Formula  Symmetry  Case  Theory  Remark  Result
C2/m Ni3Sn4(001) covered by P42/nmc HfO2(100), fit 4  -  -  ML-r2SCAN+rVV10  this method failed a lab check  work per unit area to separate the interface into two free surfaces 1.3 J/m2
AlGaAs (Al content 31.25%)/GaAsSb (Sb content 31.25%) heterostructure, coherently strained to (110)-oriented InP  -  -  ML-HSE06 + SOC  this method failed a lab check  ΔEc (GaAs0.6875Sb0.3125 relative to Al0.3125Ga0.6875As) -0.1 eV
Pnma YScO3(100) covered by P-3m1 La2O3(0001)  -  -  ML-r2SCAN+rVV10  this method failed a lab check  work per unit area to separate the interface into two free surfaces 1.9 J/m2
Ca3TeO6  P21/c  N on O's site  ML-r2SCAN with HSE06 band edges  further charges may be stable  (+1/0) donor level above the valence band 1.5 eV
PrMn2Be3Ge5  P1, #1  -  ML-r2SCAN  -  bulk elastic modulus 79 GPa
CaZnGe11Se6S8  Pbam, #55  -  ML-r2SCAN  -  ε(0) 16
Cmcm TiSi2(001)/P42/nmc HfO2(001) interface  -  -  ML-r2SCAN+rVV10 with HSE06 band edges  this method failed a lab check  n-SBH 1.5 eV
F-43m NdPdBi(110) on Fd-3m Ca2Ta2O7(100)  -  -  ML-r2SCAN+rVV10 with HSE06 band edges  4f levels left out  ΔEv (NdPdBi relative to Ca2Ta2O7) 2.9 eV
K8LiPoTe6  P3m1, #156  (10-11) surface plane  ML-r2SCAN  -  γ_surf 0.2 J/m2
Na6SiSnS7  F-43m, #216  -  ML-r2SCAN  -  ε(0) 7
La2Au3Sn6  Cmcm, #63  (1 0 1) surface plane  ML-PBEsol  -  electron work function 4.0 eV
SrPdIrGaGe  P4/nmm, #129  -  ML-r2SCAN  -  modulus of rigidity 35 GPa
In(101)/BaF2(111) (fluorite type) interface  -  -  ML-r2SCAN+rVV10  this method failed a lab check  reversible work per unit area to separate the interface into two free surfaces 0.3 J/m2
Ca3B2Ge3O12  I41/acd, #142  -  ML-r2SCAN, without spin-orbit coupling, over all directions  -  conduction-band effective mass 0.5 m₀
Pr(OH)3 (praseodymium trihydroxide)  P63/m, #176  -  ML-G0W0 with spin-orbit coupling  4f levels left out  estimated VBM–CBM gap 6.4 eV
glassy Ti0.8Y0.11Sc0.09O1.335N0.377  -  -  an ML model of a learned potential  -  mass density (ρ) 4.6 g cm⁻³